Machine-learning estimates, not calculations

{"compound": "film of TiSi₂(010) [Cmcm] on rock-salt NaI(100)", "method": "ML-r2SCAN+rVV10", "remark": "this method failed a lab check: work of separation", "work of separation [J/m²]": 0.5}
{"compound": "film of C15 MgCu₂(111) on hexagonal Co(0001)", "method": "ML-r2SCAN+rVV10", "work of separation [J/m²]": 3.5}
{"compound": "film of tetragonal Fe₂B(211) on cubic ScN(100)", "method": "ML-r2SCAN+rVV10", "remark": "this method failed a lab check: work of separation", "work of separation [J/m²]": 2.1}
{"compound": "film of tetragonal Sn(101) on orthorhombic InVO₄(010)", "method": "ML-r2SCAN+rVV10", "remark": "this method failed a lab check: work of separation", "work of separation [J/m²]": 1.1}
{"compound": "film of cubic SrMg(110) on hexagonal Nb₄AlC₃(0001)", "method": "ML-r2SCAN+rVV10", "work of separation [J/m²]": 2.2}
{"compound": "P63/mmc Ti(0001) on R-3m KNdTe2(10-11)", "method": "ML-r2SCAN+rVV10", "remark": "this method failed a lab check: work of separation", "work of separation [J/m²]": 1.2}
{"compound": "film of tetragonal ZrAl₃(001) on tetragonal LaCuOSe(102)", "method": "ML-r2SCAN+rVV10", "remark": "this method failed a lab check: work of separation", "work of separation [J/m²]": 1.5}
{"compound": "film of tetragonal TiAl(001) on orthorhombic SrSn(010)", "method": "ML-r2SCAN+rVV10", "work of separation [J/m²]": 1.7}